crystal, space group, case, functional, remark, valence band maximum below the vacuum level [eV]
C₉H₁₂N₂O (102̄) surface, "P2₁, no. 4", from the bulk band edges, ML-HSE, -, 5.8
O8 Sr2 Zr3 (110) surface, "C2/m, no. 12", from the bulk band edges, ML-r²SCAN, -, 6.0
O9 P3 Y1 (100) surface, "P2₁/m, no. 11", from the bulk band edges, ML-HSE, -, 9.4
Ba1 Ge2 Mg1 O8 Sr2 (101̄1) surface, "P3̄, no. 147", from the bulk band edges, ML-HSE, -, 6.0
Cs1 Cu1 K2 O2 (103) surface, "I4/mmm, no. 139", from the bulk band edges, ML-HSE, -, 2.5
Cd1 Na1 Te3 Tm1 (021) surface, "Cmcm, no. 63", from the bulk band edges, ML-r2SCAN+rVV10, 4f levels left out, 5.0
Mn3 Nb6 O11 (101̄0) surface, "P3̄m1, no. 164", from the bulk band edges, ML-HSE, -, 4.3
B2 Cd1 O6 Sr2 (201̄) surface, "C2/m, no. 12", from the bulk band edges, ML-HSE, -, 7.0
O4 Sb1 Ta1 (001) surface, "P1̄, no. 2", from the bulk band edges, ML-HSE, -, 6.5
Ga2 O7 Ra1 Sb2 (101̄1) surface, "R32, no. 155", from the bulk band edges, ML-r²SCAN, -, 5.7
LiZnVO4, Pna21, "(100) surface, from the bulk band edges", ML-HSE, -, 8.2
CrTiO4(SO4), P1, "(2-10) surface, from the bulk band edges", ML-r²SCAN, -, 8.8
Sr2TeO5, Cmcm, "(021) surface, from the bulk band edges", ML-HSE, -, 5.8
Rb4PdAs2S8, P-1, "(001) surface, from the bulk band edges", ML-HSE, -, 5.3
F7 Li1 Sb2 (100) surface, "C2/c, no. 15", from the bulk band edges, ML-HSE, -, 7.9
Ca1 Cr1 F6 (010) surface, "C2/m, no. 12", from the bulk band edges, ML-r2SCAN+U, -, 8.5
ordered ZnTe₀.₅S₀.₅ (112) surface, "P4̄m2, no. 115", from the bulk band edges, ML-HSE, -, 5.8
As4 Ba4 Ti1 (110) surface, "P4̄3n, no. 218", from the bulk band edges, ML-HSE, -, 3.0
Ag3 Hg1 O4 V1 (112̄0) surface, "R3m, no. 160", from the bulk band edges, ML-r²SCAN, -, 5.5
NaGeBiTeO7, P21/c, "(10-1) surface, from the bulk band edges", ML-HSE, -, 7.4
F4 Na1 P1 Sr2 (111) surface, "Pmm2, no. 25", from the bulk band edges, ML-HSE, -, 3.2
Cu1 F1 Se1 Sr1 (100) surface, "P4/nmm, no. 129", from the bulk band edges, ML-HSE, -, 4.1
t-ZrO₂ (101) surface, -, from the bulk band edges, ML-r²SCAN, -, 7.5
Ag3 Rh1 S3 (010) surface, "P2₁2₁2₁, no. 19", from the bulk band edges, ML-r²SCAN, -, 5.8